{"formula": "cubic ordered Cd0.75Mg0.25Te", "sg": "P-43m, #215", "case": "neutral Te vacancy defect, tellurium-rich environment", "xc": "ML-r2SCAN+rVV10", "E_form [eV]": 2.98}
{"formula": "cubic CaF2 (110) grown on CaScS2 (101) (I-42d), fit 2", "xc": "ML-r2SCAN+rVV10", "remark": "this method failed a lab check", "work of separation W_sep [J/m²]": 1.00}
{"formula": "Ba3CeSe7", "sg": "Imm2", "xc": "ML-HSE06 hybrid DFT", "estimated band gap Eg [eV]": 1.57}
{"formula": "NaZn7Cd7SbO17", "sg": "P21", "xc": "ML-r2SCAN meta-GGA", "ion-clamped dielectric constant": 4.71}
{"formula": "amorphous Zn-W-In-O (cation ratio Zn:W:In = 65:19:16)", "xc": "ML-r2SCAN+rVV10", "remark": "a learned potential made the glass", "density [g/cc]": 6.28}
{"formula": "NbGe2/ZnTe (001) Schottky contact", "xc": "ML-r2SCAN meta-GGA", "areal energy density of the interface [J/m²]": 1.20}
{"formula": "hexagonal LiPb3SiSe4Br3", "sg": "P63, #173", "case": "(0001) surface", "xc": "ML-r2SCAN meta-GGA", "ionization potential [eV]": 6.17}
{"formula": "hexagonal Fe3HfO8", "sg": "P63cm, #185", "xc": "ML-r2SCAN meta-GGA", "shear modulus [GPa]": 61}